Estimates for ideal, clean interfaces

| Crystal | Functional | Remark | Work of separation [J/m²] |
|---|---|---|---|
| Ag(110) [Fm-3m]/Ag$_3$PO$_4$(100) [P-43n] interface | surrogate r2SCAN+rVV10 | this method failed a lab check: work of separation | 1.5 |
| Ru(10-11) [P6$_3$/mmc]/LiI(100) [Fm-3m] interface | surrogate r2SCAN+rVV10 | this method failed a lab check: work of separation | 0.95 |
| Sr2Sn(100)/LiCoO2(0001) junction | surrogate r2SCAN+rVV10 | - | 1.74 |
| HfC(100) [Fm-3m]/HoRh(111) [Pm-3m] interface | surrogate r2SCAN+rVV10 | - | 2.84 |
| Mg$_2$NF(001) [I4$_1$/amd]/KSmS$_2$(10-14) [R-3m] interface | surrogate r2SCAN+rVV10 | - | 0.98 |
| Al(110) [Fm-3m]/Sr$_3$Ti$_2$O$_7$(001) [I4/mmm] interface | surrogate r2SCAN+rVV10 | this method failed a lab check: work of separation | 1.13 |
| Re(0001) on top of NbB(111) | surrogate r2SCAN+rVV10 | this method has passed no lab check, and failed one on pairs that react | 5.1 |
| HfW$_2$(111) [Fd-3m]/ZrTe(10-10) [P-6m2] interface | surrogate r2SCAN+rVV10 | - | 2.39 |